Machine-learning estimates, not calculations

According to ML-estimated HSE06, the Ge_In–Si_O complex in c-In2O3 has a binding energy (positive if they attract) (Ge_In(+1) + Si_O(-1) → Ge_In–Si_O(0)) of 1.43 eV. At the ML-predicted HSE06 level, the C_O–K_Si complex in quartz (SiO2) in P3221, trigonal shows a binding energy (positive if they attract) (C_O(0) + K_Si(-3) → C_O–K_Si(-3)) of 0.6 eV. According to estimated HSE06, the B_C–Bi_Si complex in 4H-SiC in P63mc, hexagonal has a binding energy (positive if they attract) (B_C(-1) + Bi_Si(+1) → B_C–Bi_Si(0)) of 1.12 eV. At the ML-estimated r2SCAN level, F_i migration in NiSi in Pnma, orthorhombic (orthorhombic) shows a migration barrier of 0.51 eV.